* Sc5Si3 in contact with InAlP2 (001): ML-r2SCAN with HSE06 band edges (remark: this method failed a lab check) electron barrier 0.88 eV
* Ni2Si in contact with 6H-SiC (000-1): ML-r2SCAN with HSE06 band edges (remark: this method failed a lab check) electron barrier 1.04 eV
* HfSi in contact with diamond (111): ML-r2SCAN with HSE06 band edges (remark: this method failed a lab check) electron barrier 4.13 eV
* ZrPd3 in contact with GaP (001): ML-r2SCAN with HSE06 band edges (remark: this method failed a lab check) electron barrier 1.15 eV